- Ge1 Pd1 Sc2(110) slab in P4/mmm: ML-r2SCAN E_vac − E_F 3.70 eV
- barium hexafluoropalladate(IV) in R-3m, (11-20) surface plane, from the bulk band edges: ML-r2SCAN+U VBM depth below vacuum 9.19 eV